trigonal La2Pd3Ga4Ge (space group P3m1, trigonal) was studied in ML-r²SCAN, where its plasma frequency equals 4.15 eV. Within ML-r2SCAN+rVV10, the PdBi2/ML bismuth selenide contact is found to have a unrelaxed work of separation of 0.40 J/m². Within ML-r²SCAN, monoclinic Na4Ag3Cl8 (space group C2/m, monoclinic) is found to have an estimated band gap of 0.00 eV. Ca2Mg3In4Ga6F40 (space group C2) (at 300 K) was studied in ML-r2SCAN+U+rVV10, where its isotopically pure lattice thermal conductivity equals 1.88 W/(m K). The (010) surface of monoclinic SrMn2Si2O7 (space group C2/c, monoclinic) (from the bulk band edges) was studied in ML-HSE06, where its ionization energy equals 5.87 eV. Within ML-PBEsol, the (170) surface of Sc4TeSe2 (space group Cmcm) is found to have a work function of 3.24 eV. Within ML-r2SCAN and r2SCAN+rVV10, monoclinic Ba3P2 (space group C2/m, monoclinic) is found to have a static permittivity of 20.3. amorphous Ge17S2Se81 was studied in ML-r2SCAN+rVV10 (remark: a learned potential made the glass), where its density equals 4.14 g/cm³. Within ML-HSE06, interstitial H in BaS3 (space group P-421m) (remark: further charges may be stable) is found to have a transition level above valence band (+1/0) of 0.88 eV. The (312) surface of tetragonal Nb2Si (space group I4/mcm, tetragonal) was studied in ML-r²SCAN, where its work function equals 4.06 eV. In0.8125Ga0.1875As/In0.125Al0.625Ga0.25As0.625Sb0.375, (001) orientation, at the in-plane lattice constant of InP was studied in ML-HSE06 + spin-orbit coupling (remark: this method failed a lab check), where its hole barrier from the first layer into the second equals 0.01 eV. Within ML-r²SCAN, a gadolinium diboride/cadmium selenide (10-10) Schottky junction is found to have an interface energy of -0.46 J/m². Within ML-r2SCAN with hybrid band edges, InGaAs2 with an amorphous Hf2C3 overlayer (remark: a learned potential made the glass; this method failed a lab check) is found to have an electron barrier of 1.58 eV. Within ML-HSE06, the (113) surface of orthorhombic Li2AgSbS4 (space group Pmm2, orthorhombic) (from the bulk band edges) is found to have an ionization energy of 6.25 eV. A neutral oxygen vacancy (VO) in monoclinic FeP2O7 (space group P21/m, monoclinic) (in the oxygen-rich limit) was studied in ML-r²SCAN, where its defect formation energy equals 0.87 eV. Within ML-r2SCAN+rVV10, the osmium dioxide (110)/bismuth(0001) interface (remark: this method failed a lab check) is found to have a work of separation of 1.20 J/m².